Wherever a method is named below, the value is a machine-learned estimate of what it would give, not a calculation or measurement. Some random noise has been added.

System: the complex formed by an interstitial Mn atom and an interstitial Ru atom in o-HfO2 (Pca21, no. 29); functional: ML-estimated DFT-HSE06; E_bind (isolated defects minus complex) for neutral pair from neutral constituents: 0.45 eV.
As for the oxygen self-interstitial complexed with a tellurium-for-oxygen substitution in monoclinic HfO$_2$ (P2$_1$/c, No. 14), the binding energy (positive if they attract) (between neutral defects) with ML-estimated DFT-HSE06 comes out at 2.65 eV.
Note on a Cr–vacancy defect pair (Cr_i–Va_Sn) in tetragonal SnO: binding energy E_b (positive means attraction) for neutral defects with ML-estimated DFT-HSE06 is 2.09 eV.
Entry for the (Se_O + V_Be) complex in wurtzite BeO (P6₃mc, No. 186): ML-estimated DFT-HSE06 binding energy Eb (neutral pair from neutral constituents, positive = bound) = 4.48 eV.
Here the binding energy for neutral defects (isolated defects minus complex) for C in an interstitial position next to a substitutional Te impurity at the O site (C$_{\mathrm{i}}$–Te$_{\mathrm{O}}$) in ordered Hf$_{0.5}$Zr$_{0.5}$O$_{2}$ (Pc, an ordered alloy) is given by ML-estimated DFT-HSE06 as about 0.8 eV.
Question: For W in an interstitial position complexed with Sc in an interstitial position (W_i–Sc_i) in rutile (TiO2), what is the pairing energy for neutral defects (energy cost of separating the pair) in ML-estimated DFT-HSE06? Answer: -0.9 eV.
In this work, the pairing energy for neutral pair from neutral constituents (isolated defects minus complex) for an Au-for-Ce substitution paired with a Cl interstitial in ceria (CeO2) at the ML-estimated DFT-HSE06 level is about 1.5 eV.
Within ML-estimated DFT-HSE06, the pairing energy for neutral defects (> 0 is attractive) for a Se_Te-P_Te pair in cubic cadmium(II) telluride comes to about 0.0 eV.
For the binding energy (positive if they attract) (between neutral defects) of W on Sn's site next to interstitial Mn in rutile SnO2 (P42/mnm), ML-estimated DFT-HSE06 yields about 1.81 eV.
Modelling B on Cu's site next to Bi on O's site in cuprite Cu2O with ML-estimated DFT-HSE06, one finds that the binding energy (positive if they attract) (between neutral defects) is 1.45 eV.
ML-estimated DFT-HSE06 predicts the E_b (neutral pair from neutral constituents, > 0 is attractive) for a complex of a Hf interstitial and an Ag interstitial in beta-gallium oxide to be -0.4 eV.
Based on ML-estimated DFT-HSE06, the pairing energy (neutral pair from neutral constituents, isolated defects minus complex) for the Cr–Sn complex (Cr_{i}–Sn_{Al}) in AlN (aluminium nitride) is estimated at 0.8 eV.
Note that the ML-estimated DFT-HSE06 binding energy (positive if they attract) (between neutral defects) for the C-N pair (C$_{O}$–N$_{O}$) in beta-Ga$_{2}$O$_{3}$ (C2/m, #12) is 0.8 eV.
ML-estimated DFT-HSE06 predicts the E_bind for neutral defects (energy released on pairing) for a complex of a Cu-for-Ti substitution and Cr at an interstitial site in rutile titanium dioxide to be about 4.6 eV.
In the case of the S-on-Se substitution with substitutional B on the Mo site as its nearest neighbour in single-layer MoSe<sub>2</sub>, the pair binding energy (neutral charge states, negative if unbound) from ML-estimated DFT-HSE06 is 0.2 eV.
The entry for the Pd(i)–Zn(Al) pair in B3 AlAs records the ML-estimated DFT-HSE06 association energy (neutral pair from neutral constituents, positive = bound) as 1.5 eV.
The ML-estimated DFT-HSE06 number for the binding energy (drop in energy from two distant neutral defects to one neutral pair) of single-layer MoS<sub>2</sub> containing one H atom in place of a host S atom and one Si atom in place of a host Mo atom as nearest neighbours is 1.8 eV.
The short answer is that the ML-estimated DFT-HSE06 Eb (energy cost of separating the pair) for neutral pair from neutral constituents for Cd on Al's site next to Ni on Al's site in α-Al2O3 (R-3c) is 1.11 eV.
